Estimates, from a fitted model

Table. ML-estimated lattice parameter a [nm].
As₃FeO₁₂SnZn (R3̄, rhombohedral), 0.82
Ti₀.₄W₀.₆B₂ (P6/mmm, hexagonal), 0.306
Rh₃Si₂Yb (P6/mmm, hexagonal), 0.590
Lu₀.₅₉Sc₀.₄₁FeO₃ (P6₃cm, hexagonal), 0.604
Ho2Te (P63/mmc), 0.427
CoTa (Pm3̄m, cubic), 0.318
YbMg2P2 (P-3m1), 0.423
As₄Cd₃GaNa₃ (P6₃mc, hexagonal), 0.80
Bi₃CoGaSe₇ (P6₃, hexagonal), 0.82
O₆RbSbSe (Fd3̄m, cubic), 1.08
Sc2ZnSe1.4S2.6 (Fd-3m), 1.01
Os₄SmSn₆ (I4̄2m, tetragonal), 0.71
Ga₀.₄Y₀.₆RuAsO (P4/nmm, tetragonal), 0.398
Ce15.7B0.09Ta0.51Co67.8Cu15.9 (P6/mmm), 0.519
Pd₀.₆Co₀.₄ (P6₃/mmc, hexagonal), 0.296
EuCu4Ag (F-43m), 0.67
Bi₂.₉₂Pb₀.₀₀₄Mn₀.₀₁₆Te₁.₀₁Se₁.₇₃S₀.₃₂ (P3̄m1, trigonal), 0.434
TaAg3Se4 (P-43m), 0.64
Cr₁.₇₅In₀.₂₅CuTe₄ (Fd3̄m, cubic), 1.16
Na3AuO3 (P42/mnm), 0.79
Rb1.66Ga4.1Ti3.9O16 (I4/m), 0.91
AsGdOW (P4/nmm, tetragonal), 0.394
Ce₁.₁La₀.₉Al₂I (P6₃/mmc, hexagonal), 0.466
Ir₁.₈Pt₀.₂CoAl (Fm3̄m, cubic), 0.66